Properties predicted by machine learning for materials that may not exist (not calculations):

crystal	space group	functional	electron polaron binding [meV]
La3AsO3	C2/m	ML-r2SCAN meta-GGA	94
ThB4O8	C2/c	ML-r2SCAN meta-GGA	415
Ba2SiO2S2	P21/m	ML-r2SCAN meta-GGA	112
Sr3N2	R-3c	ML-r2SCAN meta-GGA	38